| formula | functional | remark | Young's modulus [GPa] |
|---|---|---|---|
| amorphous SiB3.25C5.375N2.875 (3.049 g/cc) | ML-r2SCAN+rVV10 | a learned potential made the glass | 454 |
| amorphous SiN0.25 (2.413 g/cc) | ML-r2SCAN+rVV10 | a learned potential made the glass | 132 |